Estimated by a model fitted to DFT

[ML-HSE06] 3C-silicon carbide, (Cl(Si) + Li(i)) complex: binding energy (positive if they attract) (between neutral defects) = 1.57 eV
[ML-estimated HSE06] c-indium(III) oxide, (C(In) + H(i)) complex: binding energy (positive if they attract) (C_In(+1) + H_i(+1) + 2 e⁻ → C_In–H_i(0)) = 1.32 eV
[ML-estimated HSE06] zincblende indium phosphide, (B(In) + Ga(P)) complex: binding energy (positive if they attract) (B_In(0) + Ga_P(+2) → B_In–Ga_P(+2)) = 0.94 eV
[ML-estimated HSE06] c-boron nitride, (Se(N) + Y(B)) complex: binding energy (positive if they attract) (between neutral defects) = 0.3 eV
[ML-estimated HSE06] InGaZnO4 (IGZO) (P2/m), (Re(In) + Ti(Zn)) complex, ordered alloy structure: binding energy (positive if they attract) (between neutral defects) = 0.15 eV
[ML-predicted HSE06] wurtzite gallium nitride, (Cl(N) + Sn(Ga)) complex: binding energy (positive if they attract) (between neutral defects) = 0.42 eV
[ML-estimated HSE06] anatase TiO2 (I41/amd), F on O's site next to P on O's site: binding energy (positive if they attract) (F_O(+1) + P_O(+5) → F_O–P_O(+6)) = -0.17 eV
[surrogate HSE06] HfZrO4 (Pc), La on Hf's site next to Na on Hf's site, an ordered alloy: binding energy (positive if they attract) (La_Hf(-1) + Na_Hf(-1) → La_Hf–Na_Hf(-2)) = 0.28 eV
[surrogate HSE06] beta-Ga2O3 (C2/m), Fe on Ga's site next to Sr on Ga's site: binding energy (positive if they attract) (Fermi level at mid-gap) = 0.07 eV
[ML-HSE06] CaF2 (calcium fluoride) (Fm-3m), (Li(Ca) + Ti(Ca)) complex: binding energy (positive if they attract) (Li_Ca(-1) + Ti_Ca(+1) → Li_Ca–Ti_Ca(0)) = 0.58 eV
[ML-HSE06] α-Al2O3 (R-3c), F on O's site next to Fe on Al's site: binding energy (positive if they attract) (F_O(+1) + Fe_Al(+1) → F_O–Fe_Al(+2)) = -0.34 eV
[ML-predicted HSE06] wurtzite zinc oxide, (Al(Zn) + Ge(Zn)) complex: binding energy (positive if they attract) (Al_Zn(+1) + Ge_Zn(+1) → Al_Zn–Ge_Zn(+2)) = -0.58 eV
[surrogate HSE06] 2H-tungsten disulfide, (Ga(W) + Vac(W)) complex: binding energy (positive if they attract) (Ga_W(-2) + v_W(-1) → Ga_W–v_W(-3)) = 0.23 eV
[ML-predicted HSE06] 2H-WSe2 (P63/mmc), Fe on W's site next to interstitial K: binding energy (positive if they attract) (Fermi level at the valence band's top) = 0.11 eV
[surrogate HSE06] zincblende gallium arsenide, (Cl(i) + Li(i)) complex: binding energy (positive if they attract) (Cl_i(-1) + Li_i(+1) → Cl_i–Li_i(0)) = 0.64 eV
[ML-predicted HSE06] diamond cubic Si (Fd-3m), Pd on Si's site next to Ti on Si's site: binding energy (positive if they attract) (Pd_Si(+2) + Ti_Si(0) → Pd_Si–Ti_Si(+2)) = 0.5 eV
[estimated HSE06] diamond-cubic Ge (Fd-3m), Pt on Ge's site next to Te on Ge's site: binding energy (positive if they attract) (Pt_Ge(-2) + Te_Ge(+2) → Pt_Ge–Te_Ge(0)) = 1.47 eV
[ML-HSE06] polar orthorhombic hafnia (Pca21), (N(O) + Na(Hf)) complex: binding energy (positive if they attract) (between neutral defects) = 3.79 eV
[ML-HSE06] wurtzite aluminum nitride, (Mn(Al) + Fe(i)) complex: binding energy (positive if they attract) (Mn_Al(+1) + Fe_i(+1) → Mn_Al–Fe_i(+2)) = 0.72 eV
[surrogate HSE06] monoclinic ZrO2 (P21/c), Hf on Zr's site next to interstitial vanadium (V, which isn't a vacancy): binding energy (positive if they attract) (Hf_Zr(0) + vanadium_i(0) → Hf_Zr–vanadium_i(0)) = 0.05 eV
[ML-estimated HSE06] cubic Y2O3 (Ia-3), Zn on Y's site next to Zr on Y's site: binding energy (positive if they attract) (between neutral defects) = 4.55 eV
[surrogate HSE06] zinc-blende AlAs (F-43m), Sn on Al's site next to interstitial Fe: binding energy (positive if they attract) (Sn_Al(+1) + Fe_i(0) → Sn_Al–Fe_i(+1)) = 0.07 eV
[surrogate HSE06] rutile tin dioxide (P42/mnm), (N(O) + H(i)) complex: binding energy (positive if they attract) (N_O(-1) + H_i(+1) → N_O–H_i(0)) = 1.56 eV
[surrogate HSE06] zincblende zinc sulphide, (Al(Zn) + N(i)) complex: binding energy (positive if they attract) (Al_Zn(+1) + N_i(0) → Al_Zn–N_i(+1)) = 0.35 eV